Calculated results with some random noise added

## ordered crystalline IGZO, interstitial Be diffusion, 2+ charge state
approximate r²SCAN results
migration barrier (along [0 1 0]): 1.17 eV

## YOF in R-3m, Ta migration by the interstitial mechanism, rhombohedral, charge +5
approximate r²SCAN results
remark: In r2SCAN a form with the displaced host atom further from the guest, or the host further rearranged, lies up to 0.3 eV below the lowest compact form; In r2SCAN the search met a form with two or more host atoms on other elements' sites, 3.6 eV under the path's top; The r2SCAN search in 96 sites also met a path whose top is at only about 2.0 eV
migration barrier (within the (0 0 1) plane): 3.09 eV

## diamond-cubic germanium, interstitial In diffusion, 1+ charge state
approximate HSE06 results
migration barrier (in all three dimensions): 1.6 eV

## fluorite-type nickel disilicide, vacancy-mediated Au diffusion on the Ni sublattice
approximate r²SCAN results
remark: In r2SCAN the search met a form with two or more host atoms on other elements' sites, 3.1 eV under the path's top
migration barrier (in all three dimensions): 3.64 eV